Surrogate-model predictions

| Compound | Functional | Remark | Work of separation [J/m²] |
|---|---|---|---|
| Pm-3m Sc3InN(100) on Pm-3n Mo3Ga(100) | ML-r2SCAN+rVV10 | - | 3.07 |
| Y$_3$Al$_5$O$_{12}$(100) covered by Au(110) | ML-r2SCAN+rVV10 | this method failed a lab check: work of separation | 1.08 |
| P63/mmc Na3Sb(0001) on P21 Te2O5(001) | ML-r2SCAN+rVV10 | - | 1.57 |
| Pnma LaFeO3(110) on P42/mnm SnO2(101) | ML-r2SCAN+rVV10 | - | 2.05 |
| TiC(100) covered by Nb$_2$C(100) | ML-r2SCAN+rVV10 | - | 3.24 |
| IrSi(101) covered by Zr$_2$Ni(101) | ML-r2SCAN+rVV10 | - | 4.17 |
| ZnGeAs$_2$(101) covered by YB$_6$(110) | ML-r2SCAN+rVV10 | this method failed a lab check: work of separation | 1.4 |
| Pd$_2$B(010) covered by PtCoO$_2$(01-12) | ML-r2SCAN+rVV10 | - | 1.71 |
| P-6m2 NbN(10-10) on I-42d CdSnAs2(100) | ML-r2SCAN+rVV10 | this method failed a lab check: work of separation | 1.11 |
| Cmcm HfGe2(010) on I4/mmm ZrAl3(101) | ML-r2SCAN+rVV10 | - | 2.68 |
| NaTmS$_2$(10-14) covered by Zn(0001) | ML-r2SCAN+rVV10 | this method failed a lab check: work of separation | 0.77 |
| I4/mcm Ta5Si3(101) on I4/mcm Ta5Ge3(101) | ML-r2SCAN+rVV10 | - | 5.11 |
| BaPd(010) covered by Nb$_3$Te(110) | ML-r2SCAN+rVV10 | - | 1.87 |
| RuP$_2$(101) covered by BaZrO$_3$(100) | ML-r2SCAN+rVV10 | - | 1.63 |
| SrAgP(0001) covered by YB$_2$(10-10) | ML-r2SCAN+rVV10 | this method failed a lab check: work of separation | 2.35 |
| Co$_2$AlSi$_2$(0001) covered by ThNi$_2$(0001) | ML-r2SCAN+rVV10 | - | 5.02 |